Machine-learning estimates, not calculations

Pm-3m SrHg(100) on Fm-3m Mg2Ge(111) was studied in ML-r2SCAN+rVV10 (remark: this method failed a lab check: work of separation), where its work of separation per unit area equals 1.2 J/m². cubic CoGa(110) covered by tetragonal Fe$_2$B(211) was studied in ML-r2SCAN+rVV10, where its work of separation per unit area equals 3.68 J/m². Within ML-r2SCAN+rVV10, hexagonal Dy(0001) covered by hexagonal YGa$_2$(11-20) is found to have a work of separation per unit area of 2.41 J/m². Within ML-r2SCAN+rVV10, rhombohedral Ga$_2$O$_3$(10-11) covered by tetragonal ZnCN$_2$(100) is found to have a work of separation per unit area of 1.04 J/m². Within ML-r2SCAN+rVV10, orthorhombic FeAl$_6$(100) covered by tetragonal Hf$_2$Si(101) is found to have a work of separation per unit area of 3.29 J/m². cubic ZnTe(110) covered by monoclinic HfZrO$_4$(001) [ferroelectric hafnia (100)] was studied in ML-r2SCAN+rVV10, where its work of separation per unit area equals 0.42 J/m². Within ML-r2SCAN+rVV10, hexagonal Hf(10-10) covered by trigonal NiTe$_2$(0001) is found to have a work of separation per unit area of 2.46 J/m². Within ML-r2SCAN+rVV10, hexagonal Ti$_3$AlC$_2$(0001) covered by cubic ScPt(111) is found to have a work of separation per unit area of 3.62 J/m².